Calculated results with some random noise added

ordered Hf0.5Zr0.5O2 [Pc, #7], lanthanum-tungsten pair (La_Hf–W_Hf), modeled as an ordered alloy | approximate HSE06 hybrid DFT (remark: some electrons of La_Hf–W_Hf(-5) may be the host's own; La_Hf–W_Hf(-5) may not be converged; some electrons of W_Hf(-4) may be the host's own) | E_bind (positive = bound) for (La_Hf–W_Hf)^{-5} from La_Hf^{-1} + W_Hf^{-4}: -0.16 eV
quartz (silicon(IV) oxide) [P3221, #154], aluminum-fluorine pair (Al_Si–F_i) | approximate HSE06 hybrid DFT (remark: Al_Si–F_i can rearrange into a lower defect; F_i(+1) can rearrange into a lower defect; F_i can rearrange into a lower defect) | E_bind (positive = bound) for (Al_Si–F_i)^{+1} from Al_Si^{0} + F_i^{+1}: 0.84 eV
o-hafnium(IV) oxide [Pca21, #29], substitutional carbon impurity at the oxygen site (C_O) | approximate HSE06 hybrid DFT | E(-2/-1) - E_VBM: 3.46 eV
bixbyite diindium trioxide [Ia-3, #206], tin-tungsten pair (Sn_In–W_In) | approximate HSE06 hybrid DFT | E_bind (positive = bound) for (Sn_In–W_In)^{+4} from Sn_In^{+1} + W_In^{+3}: -1.28 eV
α-Al2O3 [R-3c], C on Al's site next to Zn on Al's site | approximate HSE06 hybrid DFT (remark: C_Al–Zn_Al(-3) has rearranged away from the named sites; the host may rearrange around C_Al–Zn_Al(-3)) | E(-3/-2) - E_VBM: 5.89 eV
wurtzite gallium mononitride [P63mc, #186], iron-nitrogen pair (Fe_Ga–N_i) | approximate HSE06 hybrid DFT | E(+1/+2) - E_VBM: -0.02 eV
4H-carborundum, beryllium-germanium pair (Be_Si–Ge_Si) | approximate HSE06 hybrid DFT | E_bind (positive = bound) for (Be_Si–Ge_Si)^{0} from Be_Si^{0} + Ge_Si^{0}: 0.45 eV
baddeleyite (zirconium(IV) oxide), aluminum-hafnium pair (Al_Zr–Hf_Zr) | approximate HSE06 hybrid DFT (remark: the host may rearrange around Al_Zr–Hf_Zr(+1); the host may rearrange around Al_Zr(+1)) | E_bind (positive = bound) for (Al_Zr–Hf_Zr)^{+1} from Al_Zr^{+1} + Hf_Zr^{0}: 0.16 eV